- orthorhombic PbBr2(001)/tetragonal SrO2(001) heterointerface: ML-r²SCAN+rVV10 with HSE06 band edges valence offset (film less substrate) -0.44 eV
- TaB2/F-terminated diamond(110) metal-semiconductor junction: ML-r2SCAN interface energy -3.04 J/m²
- wolfram (W) (space group Pm-3n), dilute Ba solute: ML-r2SCAN heat of solution from its element 7.35 eV
- Zr6V10Ge5 (space group C2/m), (010) surface: ML-r²SCAN+rVV10 surface energy 2.25 J/m2
- NaBe2AlS4 (space group Pmn21), neutral V_{Na} center, μ_Na at the Na-rich limit: ML-r²SCAN+rVV10 formation energy 3.52 eV
- copper(II) fluorosulfate (CuS2O6F2) (space group P-1), (010) face, from the bulk band edges: ML-r2SCAN ionization energy 8.10 eV
- ZrV3C4 (space group R-3m): ML-PBEsol phonon-limited resistivity at 300 K 68 μΩ cm
- BePt4S5 (space group P-4m2): ML-r2SCAN formation energy -0.64 eV/atom